Surrogate-model predictions

{"compound": "orthorhombic In4Te3(010)/cubic ScAuSn(110) stack", "method": "estimated r2SCAN+rVV10", "separation work [J/m²]": 0.99}
{"compound": "rhombohedral PtCoO2(0001)/cubic Ag(100) stack", "method": "estimated r2SCAN+rVV10", "separation work [J/m²]": 3.69}